formula	symmetry	case	functional	remark	result
LuMnF5	C2/c	-	ML-r2SCAN+U	-	mean electron mass 0.57 electron masses
glassy aluminum silicon boron oxynitride (Si/(Al+Si+B) = 0.33, B/(Al+Si+B) = 0.3, N/(N+O) = 0.36)	-	-	ML-r2SCAN with HSE06's shift	a learned potential made the glass; this method failed a lab check	estimated Tauc gap 5.32 eV
calcium hafnate/silver antimonate heterojunction on NaNbO3(001)	-	-	an ML model of a dielectric-dependent hybrid + spin-orbit coupling	this method failed a lab check	hole barrier from the first layer into the second -0.91 eV
SrSc2Si3O10	P-1	Sc-on-Sr antisite	ML-DD-RSH-CAM	further charges may be stable	transition level above valence band (+1/0) 6.43 eV
Co3C	Pnma	-	ML-r²SCAN	-	plasma frequency 3.15 eV
Ca3Al2As4	C2/c	Se at the As position, growth conditions giving the lowest defect formation energy	ML-r2SCAN with HSE06 band edges	further charges may be stable	formation energy with Fermi level in mid gap 1.04 eV
aluminum arsenide/Al0.625Ga0.375As0.875P0.125 heterojunction on InP(001)	-	-	ML-HSE06 + spin-orbit coupling	this method failed a lab check	hole barrier from the first layer into the second -0.20 eV
C9H13N5S2	P-1	-	ML-r2SCAN+rVV10	-	mean lattice thermal conductivity with one isotope of each element at 300 K by the Boltzmann equation in r2SCAN 1.43 W/(m K)